# Learned estimates of DFT results for real and hypothetical materials (not calculations)

formula	symmetry	system	method	migration barrier [eV]
BaNb2O6	C2221	Ba migration by the vacancy mechanism, charge: 2, path: the easiest	ML-HSE06 on a learned potential's paths	1.95
Fe2C	P-31m	Fe migration by the vacancy mechanism, path: the easiest	ML-r²SCAN on a learned potential's paths	1.49